Surrogate-model predictions

When a Ca–N defect pair (Ca_La–N_i) in hexagonal La2O3 (space group P-3m1, trigonal) is calculated with ML-HSE06, the association energy for Ca_La (q = -1) + N_i (q = +2) ⇌ (Ca_La–N_i) (q = +1) (energy cost of separating the pair) is 0.72 eV.
We ran estimated HSE06 on In on Zr's site next to N on O's site in HfZrO4 (space group Pc) (an ordered alloy) (remark: shallow levels aren't counted) and found that its (+/0) defect level above the top of the valence band is 2.05 eV.
We ran estimated HSE06 on a Nb–N defect pair (Nb_Hf–N_i) in HfSiO4 (space group I4_1/amd, tetragonal) (remark: shallow levels aren't counted) and found that its (+/0) defect level above the top of the valence band is 2.33 eV.
When a Mg–Li defect pair (Mg_Hf–Li_i) in HfO2 (space group Pca2_1, orthorhombic) is calculated with ML-predicted HSE06, the association energy for Fermi level at the host's own trapped hole's level (energy cost of separating the pair) is 0.46 eV.
When a Fe–Y defect pair (Fe_Al–Y_Al) in alpha-Al2O3 (space group R-3c, rhombohedral) is calculated with estimated HSE06, the association energy for Fe_Al (q = -1) + Y_Al (q = 0) ⇌ (Fe_Al–Y_Al) (q = -1) (energy cost of separating the pair) is 0.23 eV.
When a Ta–Ti defect pair (Ta_W–Ti_W) in tungstenite (WS2) (space group P6_3/mmc, hexagonal) is calculated with ML-predicted HSE06 (remark: shallow levels aren't counted), the (2-/3-) defect level below the bottom of the conduction band is 0.27 eV.
When a Ba–Zr defect pair (Ba_Sn–Zr_Sn) in tetragonal rutile SnO2 is calculated with estimated HSE06, the association energy for Ba_Sn (q = -1) + Zr_Sn (q = 0) ⇌ (Ba_Sn–Zr_Sn) (q = -1) (energy cost of separating the pair) is 0.49 eV.
When In on Al's site next to Zr on Al's site in wurtzite AlN (space group P63mc) is calculated with ML-predicted HSE06, the association energy for In_Al (q = 0) + Zr_Al (q = -1) ⇌ (In_Al–Zr_Al) (q = -1) (energy cost of separating the pair) is 0.28 eV.
We ran ML-HSE06 on a Mg–vacancy defect pair (Mg_Ga–V_N) in wurtzite GaN (remark: shallow levels aren't counted) and found that its (2+/0) defect level above the top of the valence band is 0.77 eV.
When a F–Cu defect pair (F_O–Cu_i) in periclase (MgO) is calculated with surrogate HSE06, the association energy for F_O (q = +1) + Cu_i (q = +1) ⇌ (F_O–Cu_i) (q = +2) (energy cost of separating the pair) is -0.3 eV.
When a Cd–Ga defect pair (Cd_Al–Ga_Al) in rhombohedral perovskite AlLaO3 is calculated with ML-estimated HSE06, the association energy for EF at the CBM (energy cost of separating the pair) is 0.03 eV.
When a H–F defect pair (H_C–F_i) in cubic diamond (C) is calculated with surrogate HSE06 (remark: shallow levels aren't counted), the (0/-) defect level above the top of the valence band is 0.38 eV.
We ran ML-r2SCAN on vacancy-mediated Ta diffusion on the Be sublattice in wurtzite BeO (q = -2) and found that its migration barrier is 2.49 eV.
When vacancy-mediated Si diffusion on the Cd sublattice in zinc-blende CdTe (q = -2) is calculated with ML-r2SCAN, the migration barrier is 1.66 eV.
When Ag on Ga's site next to C on As's site in CuAu-I ordered InGaAs2 (space group P-4m2) (an ordered alloy) is calculated with ML-HSE06, the association energy for Ag_Ga (q = 0) + C_As (q = -1) + h⁺ ⇌ (Ag_Ga–C_As) (q = 0) (energy cost of separating the pair) is 0.11 eV.
We ran ML-estimated HSE06 on vacancy-mediated Re diffusion on the C sublattice in 4H-SiC (q = +2) and found that its migration barrier is 5.03 eV.
We ran surrogate HSE06 on a C–Na defect pair (C_Si–Na_Ge) in zinc-blende Si0.5Ge0.5 (alloy in an ordered configuration) and found that its association energy for C_Si (q = 0) + Na_Ge (q = -1) ⇌ (C_Si–Na_Ge) (q = -1) (energy cost of separating the pair) is 1.07 eV.
We ran ML-HSE06 on a Na–K defect pair (Na_Ga–K_i) in zinc-blende GaAs and found that its association energy for EF at the CBM (energy cost of separating the pair) is 0.82 eV.
We ran ML-HSE06 on a Hf–Ta defect pair (Hf_Zn–Ta_Zn) in wurtzite ZnO and found that its association energy for EF at the CBM (energy cost of separating the pair) is -0.75 eV.
When interstitial Li next to interstitial Na in beta-Ga2O3 (space group C2/m) is calculated with ML-predicted HSE06, the association energy for neutral pair from neutral constituents (energy cost of separating the pair) is -0.19 eV.
When Co hopping between interstitial positions in cuprite Cu2O (q = +1) is calculated with ML-estimated r2SCAN, the migration barrier is 0.67 eV.
When a boron dopant on a zinc site complexed with a strontium dopant on a gallium site in InGaZnO4 (IGZO) (space group P2/m, no. 10) (ordered arrangement of the alloy atoms) is calculated with ML-estimated HSE06 (remark: shallow levels aren't counted), the (+/0) defect level above the top of the valence band is 0.64 eV.
We ran surrogate r2SCAN on Ti hopping between interstitial positions in zircon-type ZrSiO4 (q = +3) and found that its migration barrier is 0.55 eV.
When C on O's site next to Cu on In's site in bixbyite In2O3 (space group Ia-3) is calculated with ML-predicted HSE06, the association energy for C_O (q = +4) + Cu_In (q = 0) ⇌ (C_O–Cu_In) (q = +4) (energy cost of separating the pair) is 4.51 eV.
When a Be–Ni defect pair (Be_In–Ni_i) in cubic InP (space group F-43m, cubic) is calculated with ML-predicted HSE06 (remark: shallow levels aren't counted), the (0/-) defect level above the top of the valence band is 0.77 eV.
When Ca hopping between interstitial positions in zinc-blende GaP (q = +2) is calculated with ML-predicted HSE06, the migration barrier is 1.47 eV.
We ran surrogate HSE06 on a H–N defect pair (H_i–N_i) in low quartz (SiO2) and found that its association energy for H_i (q = +1) + N_i (q = +1) ⇌ (H_i–N_i) (q = +2) (energy cost of separating the pair) is -0.86 eV.
We ran ML-HSE06 on vacancy-mediated Cl diffusion on the O sublattice in anatase TiO2 (q = +1) and found that its migration barrier is 2.81 eV.
We ran ML-estimated HSE06 on a B–C defect pair (B_Si–C_Si) in β-Si3N4 and found that its association energy for neutral pair from neutral constituents (energy cost of separating the pair) is 0.92 eV.
When Se on O's site next to interstitial Co in monoclinic ZrO2 (space group P21/c) is calculated with ML-HSE06 (remark: shallow levels aren't counted), the (+/0) defect level below the bottom of the conduction band is 1.28 eV.
When vacancy-mediated P diffusion on the Se sublattice in zinc-blende ZnSe (q = +1) is calculated with ML-predicted HSE06, the migration barrier is 1.74 eV.
When a Ca–Zn defect pair (Ca_Ge–Zn_Ge) in diamond-cubic Ge is calculated with ML-predicted HSE06, the association energy for Ca_Ge (q = 0) + Zn_Ge (q = -2) + h⁺ ⇌ (Ca_Ge–Zn_Ge) (q = -1) (energy cost of separating the pair) is 1.05 eV.